{"compound": "amorphous SiO2/HfO2 with an oxide layer of 75% Ti and 25% Yb", "method": "ML-r2SCAN", "remark": "a learned potential made the glass; this method failed a lab check; the HfO2 is largely crystalline", "Vth shift [V]": -0.066}
{"compound": "non-crystalline Si0.6Na0.25K0.15O1.4", "method": "ML-r2SCAN", "remark": "a learned potential made the glass", "εs": 5.70}
{"compound": "PtGa2 on β-Ga2O3 (100)", "method": "ML-r2SCAN", "interfacial energy [J m⁻²]": 1.34}
{"compound": "NbTe2 on H-terminated diamond (001)", "method": "ML-r2SCAN with HSE06 band edges", "remark": "this method failed a lab check", "Schottky barrier to the conduction band [eV]": 4.88}
{"compound": "Pt(001) on Ta2C(0001) (anti-CdI2 structure)", "method": "ML-r2SCAN+rVV10", "remark": "this method failed a lab check", "separation work [J m⁻²]": 6.35}
{"compound": "Sr2MnO4", "space_group": "I41/acd", "system": "Sr migration by the interstitial mechanism, charge: 2, path: the easiest", "method": "ML-HSE06 on a learned potential's paths", "diffusion energy barrier [eV]": 0.95}
{"compound": "RbMgHF2", "space_group": "#10", "method": "ML-HSE06", "estimated energy band gap [eV]": 6.14}
{"compound": "W with Sn in solid solution (850 K)", "method": "ML-r2SCAN", "ΔG_seg (bulk → GB) [eV]": -1.52}
{"compound": "Si9H9Ir3O5", "space_group": "#140", "method": "ML-r2SCAN+rVV10", "me* [m_e]": 1.04}
{"compound": "TbMo2Si4", "space_group": "#139", "method": "ML-r2SCAN", "remark": "4f levels left out", "estimated energy band gap [eV]": 0.00}
{"compound": "Rb5CdAuI12", "space_group": "#128", "system": "v_I^0 defect, under iodine-rich conditions", "method": "ML-r2SCAN+rVV10", "ΔEf [eV]": 0.65}
{"compound": "BaMg4Zn4", "space_group": "#137", "method": "ML-r2SCAN", "formation energy [eV atom⁻¹]": -0.11}
{"compound": "Ag with Y in solid solution (450 K)", "method": "ML-r2SCAN", "ΔG_seg (bulk → GB) [eV]": -0.45}
{"compound": "Al5Cd3Si7Te12As11", "space_group": "#144", "method": "ML-r2SCAN", "me* [m_e]": 0.52}
{"compound": "amorphous Te79Bi12Al9 oxide", "method": "ML-r2SCAN with HSE06's shift", "remark": "a learned potential made the glass; this method failed a lab check", "estimated optical gap E_opt from Tauc extrapolation [eV]": 3.63}
{"compound": "Hf2ReSi2(221)", "space_group": "#127", "method": "ML-r2SCAN", "surface energy per unit area [J m⁻²]": 2.33}
{"compound": "La3DyCu4Se8", "space_group": "#62", "method": "ML-HSE06", "high-frequency dielectric constant ε∞": 8.2}
{"compound": "Zr2Ni6Rh", "space_group": "#12", "method": "ML-r2SCAN", "bulk modulus K [GPa]": 196}
{"compound": "Tl2Cu2NpS4", "space_group": "#12", "method": "ML-r2SCAN+rVV10", "me* [m_e]": 3.2}
{"compound": "La4Ti3O12 (0001)/LuTaO4 (010) heterostructure", "method": "ML-r2SCAN+rVV10 with HSE06 band edges", "band offset VBM(La4Ti3O12) − VBM(LuTaO4) [eV]": 1.03}
{"compound": "non-crystalline TiBOxNy (Ti:B = 88:12, O:N = 61:39)", "method": "ML-r2SCAN+rVV10", "remark": "a learned potential made the glass", "mass density ρm [g/cm^3]": 3.97}
{"compound": "Rb2Ca8Si3As2", "space_group": "#166", "method": "ML-r2SCANh", "formation energy [eV atom⁻¹]": -0.71}
{"compound": "WIr on ZnO (000-1)", "method": "ML-r2SCAN with HSE06 band edges", "remark": "this method failed a lab check", "Schottky barrier to the conduction band [eV]": 0.17}
{"compound": "non-crystalline Ag6As3Si91", "method": "ML-r2SCAN with HSE06's shift", "remark": "a learned potential made the glass; this method failed a lab check", "estimated optical gap E_opt from Tauc extrapolation [eV]": 1.14}
{"compound": "BaCu6O4", "space_group": "Pnna", "method": "ML-r2SCAN+U", "me* [m_e]": 1.58}
{"compound": "non-crystalline As66Ga11Si7Te16", "method": "ML-r2SCAN+D3", "remark": "a learned potential made the glass", "estimated energy gap excluding band tails [eV]": 1.29}
{"compound": "Rb3MnBr5", "space_group": "Cmcm", "method": "ML-r2SCAN+U+rVV10", "estimated energy band gap [eV]": 4.20}
{"compound": "BaMg2Al2N4", "space_group": "#83", "system": "v_N defect", "method": "ML-DD-RSH-CAM", "remark": "further charges may be stable", "charge-state transition level (0/+) referenced to the VBM [eV]": 3.61}
{"compound": "C6H4N4O3Zn", "space_group": "#14", "system": "Cl_O defect", "method": "ML-DD-RSH-CAM", "remark": "further charges may be stable", "charge-state transition level (0/+) referenced to the VBM [eV]": 2.42}
{"compound": "non-crystalline SiBAlOxNy (Si:B:Al = 76:17:7, O:N = 80:20)", "method": "ML-r2SCAN+rVV10", "remark": "a learned potential made the glass", "modulus of elasticity [GPa]": 86}
{"compound": "Si26H16N8O2", "space_group": "#2", "method": "ML-HSE06", "estimated energy band gap [eV]": 2.21}
{"compound": "V4Mo3", "space_group": "R-3m", "method": "ML-r2SCAN, from the Fermi surface", "mean free-carrier plasma frequency ωpl [eV]": 6.00}